Compound, Space group, Method, Remark, Predicted energy band gap [eV]
trigonal Cu2MgNi3Se2, "P-3m1, No. 164", ML-HSE06, -, 0.00
orthorhombic CaLuHO2, "Imma, No. 74", ML-DD-r2SCANH with spin-orbit coupling, -, 5.64
rhombohedral La2CoGeO6, "R-3, No. 148", ML-HSEsol, -, 4.31
LiErW2O8, P2/c, ML-HSE06, 4f levels left out, 5.15
Rb3ScBi2, Ibam, ML-HSE06, -, 0.93
orthorhombic NaHgTeI, "Pmma, No. 51", ML-HSE06+D3, -, 2.37
monoclinic AgBSe2, "P2_1, No. 4", ML-HSE06, -, 1.91
triclinic CdAl2TeS3, "P1, No. 1", ML-HSE06, -, 3.19
orthorhombic Ba3La5SiSe6S, "Amm2, No. 38", ML-HSE06, -, 0.00
triclinic Cs10Th2Zr3F30, "P-1, No. 2", ML-HSE06, -, 8.19
Cs6Na3Ag4Bi5Cl18F10, C2/c, ML-HSE06, -, 3.89
SbAg2SiS4, P3121, ML-HSE06, -, 1.72
orthorhombic SrLu2S4, "Pnma, No. 62", ML-DD-r2SCANH with spin-orbit coupling, -, 3.21
monoclinic InCu2BiAs2O10, "C2/c, No. 15", ML-HSE06, -, 3.74
triclinic Ra2MgTeS6, "P-1, No. 2", ML-HSE06, -, 1.46
Hf2Sn5Ge5S7, Cmcm, ML-HSE06, -, 0.07
triclinic Rb2PbO2, "P-1, No. 2", an ML model of an optimally tuned hybrid with spin-orbit coupling, -, 3.67
monoclinic Ge3TiO8, "P2_1/c, No. 14", ML-HSE06, -, 3.69
monoclinic Mg3Zn2As4, "C2/m, No. 12", ML-HSE06, -, 0.00
monoclinic silicon arsenide (SiAs), "C2/m, No. 12", ML-DD-r2SCANH with spin-orbit coupling, -, 1.64
tetragonal Cr2TiSe4, "P4_322, No. 95", ML-HSE06, -, 0.49
monoclinic Y7Lu2Ga7W7O17, "C2/m, No. 12", ML-HSE06, -, 0.15
triclinic HfAs3H6O2F7, "P1, No. 1", ML-GW (G0W0@HSE06), -, 8.57
monoclinic TiSi3S8, "P2_1, No. 4", ML-HSE06, -, 2.05